Surrogate-model predictions for possibly hypothetical materials (not first-principles results).

orthorhombic Ti<sub>6</sub>AgZn<sub>5</sub> (Cmmm, orthorhombic) was studied in ML-r2SCAN meta-GGA, where its modulus of rigidity equals 54 GPa.
the CdS(10-10)–CoGa<sub>3</sub> interface was studied in ML-r2SCAN with HSE06 band edges (remark: this method failed a lab check), where its Schottky barrier to the conduction band equals 0.16 eV.
Sr3Zr4Be3Ga3Ge4 (Cm) was studied in ML-r2SCAN meta-GGA, where its estimated band gap E<sub>g</sub> equals 0.00 eV.
Within ML-HSE06 hybrid DFT, the N<sub>Be</sub> defect in rhombohedral MgBe<sub>6</sub>C<sub>2</sub>N<sub>2</sub> (R-3m, rhombohedral) (remark: further charges may be stable) is found to have an E(+/0) - E<sub>VBM</sub> of 0.94 eV.
Within ML-r2SCAN+rVV10 with HSE06 band edges, Mg(0001) on LiTaO3(11−20) (lithium niobate structure) is found to have a Schottky barrier to the conduction band of 0.61 eV.
Within ML-r2SCAN meta-GGA, amorphous As23Ge23Te54 (remark: a learned potential made the glass) is found to have a dielectric constant κ (static) of 22.5.
Within ML-HSE06 hybrid DFT, the N<sub>O</sub> defect in monoclinic La<sub>3</sub>Ge<sub>2</sub>Au<sub>9</sub>O<sub>22</sub> (P2<sub>1</sub>/c, monoclinic) (remark: further charges may be stable) is found to have an E(+/0) - E<sub>VBM</sub> of 0.30 eV.
Within ML-r2SCAN+rVV10, amorphous Zn<sub>0.08</sub>Se<sub>0.92</sub> (remark: a learned potential made the glass) is found to have a Young's modulus (Y) of 13.7 GPa.
Within ML-r2SCAN meta-GGA, the neutral V<sub>Ac</sub> defect in tetragonal Ac<sub>2</sub>MoO<sub>6</sub> (I4<sub>1</sub>/acd, tetragonal) (Ac-rich) is found to have a formation enthalpy of 12.54 eV.
Within ML-r2SCAN+rVV10 with HSE06 band edges, a Re(0001)/fluorite-structured PbF<sub>2</sub>(111) stack is found to have a Schottky barrier to the conduction band of 2.32 eV.
the orthorhombic P<sub>2</sub>Se<sub>5</sub> (010) surface (P2<sub>1</sub>2<sub>1</sub>2, orthorhombic) was studied in ML-r2SCAN meta-GGA, where its E<sub>vac</sub> − E<sub>VBM</sub> equals 5.85 eV.
Within ML-r2SCAN+rVV10, the orthorhombic V<sub>2</sub>Se (110) surface (Pnnm, orthorhombic) is found to have a γ<sub>surf</sub> of 1.26 J m-2.
the cubic NbFe<sub>4</sub>Al (100) surface (F-43m, cubic) was studied in ML-r2SCAN+rVV10, where its γ<sub>surf</sub> equals 2.79 J m-2.
Ta8IrAl2 (Immm) was studied in ML-r2SCAN meta-GGA, where its ΔH<sub>f</sub> equals -0.24 eV per atom.
Within ML-HSE06 on a learned potential's paths, V<sub>Mg</sub> migration in orthorhombic Mg<sub>3</sub>B<sub>2</sub>N<sub>4</sub> (Pmm2, orthorhombic) (ion charge: 3, path: the easiest) is found to have a migration barrier E<sub>m</sub> of 0.94 eV.
rhombohedral Ba<sub>2</sub>Ag<sub>4</sub>Ge<sub>3</sub>Te<sub>8</sub>S<sub>3</sub> (R-3m, rhombohedral) was studied in ML-r2SCAN+rVV10, where its estimated band gap E<sub>g</sub> equals 0.00 eV.